# Estimates from a network trained on simulations for possibly hypothetical materials

According to ML-r2SCAN, Mn1 Pt2 Si1 in Immm has an interband ε2 (0.5 eV) of 29.8.

At the ML-GW (G0W0@r2SCAN) level, ordered Hg$_{0.25}$Zn$_{0.75}$Se in P$\bar{4}$3m shows an estimated least direct gap with spin-orbit coupling of 1.67 eV.

At the ML-r2SCAN+rVV10 level, amorphous Pb$_{54}$Ge$_{28}$Hf$_{18}$ (remark: a learned potential made the glass) shows a mean bond length of 2.901 Å.

At the ML-r2SCAN+rVV10 shifted to the HSE06 gap level, Cu2 K2 Te4 Ti1 in C222 shows a refractive index at 589 nm (along c) of 3.43.

At the ML-r2SCAN level, a neutral oxygen monovacancy (V$_{\mathrm{O}}$) in Lu1 Nb1 O4 in P2/c (O-rich) shows a change of net moment of 0.00 μB.

At the ML-r2SCAN level, CaFe2Nb9 in P6/mmm shows an elastic constant (C13) of 86 GPa.

At the ML-r2SCAN level, YTh3C4 in R-3m shows a volume of 18.4 Å³/atom.

According to ML-r2SCAN, Mg3GeO4 in R3m has a magnetic moment of 0.000 μB/atom.